Read every value below as a machine-learned estimate of what the stated method would give, not as a calculation or measurement. Some random noise has been added.

ML-estimated r2SCAN predicts the segregation energy (best interface site versus semiconductor bulk, negative values favour pile-up) for the N_Ge substitutional defect at an interface site in the Cr/Ge(111) stack (remark: an idealized interface) to be -3.7 eV.
Evaluating the solute segregation energy (energy with the dopant at its preferred interface site less that with it in the semiconductor) for the H_i defect at the interface that Si(001) forms with ScNiSi (relaxed from COD 1523283) (remark: an idealized interface) with ML-estimated r2SCAN gives about -1.2 eV.
In the case of the interface between Sb(0001) and Mo-ended SrMoO3(001) (cubic perovskite structure) containing an amount of H equivalent to 1.29 ML (remark: this method has passed no lab check, and failed one on pairs that react), the relaxed separation energy per unit area from ML-estimated r2SCAN+rVV10 is about 0.3 J/m².
[ML-estimated r2SCAN+rVV10] The relaxed interfacial work of separation for a film of Ni(001) on Mg-ended KMgF3(001) (cubic perovskite structure) with F at a coverage of 1/2 ML at the interface (remark: this method failed a lab check: a work of adhesion's change between two substrates) is about 0.5 J/m².
Note on a defect pair in SiGe with a single O interstitial next to an interstitial Pt atom: pair binding energy (energy of the isolated neutral defects minus that of the neutral pair) with ML-estimated HSE06 is about 1.0 eV.
In ML-estimated r2SCAN, the dopant segregation energy (best interface site relative to the semiconductor interior, negative if the interface is preferred) associated with the Ir/Si(110) heterointerface hosting the Sc interstitial (remark: an idealized interface) is -3.56 eV.
For the nearest-neighbour pair of a single Sn atom replacing Si and one S atom in an interstitial position in SiGe (F-43m), the ML-estimated HSE06 binding energy (neutral pair relative to its separate neutral parts, positive if bound) is 0.41 eV.
[ML-estimated HSE06] The binding energy (cost of moving the two defects far apart, all species neutral) for Fe at a site normally held by Ge immediately neighbouring the Y_Ge substitutional defect in quartz-type GeO2 is about 1.7 eV.
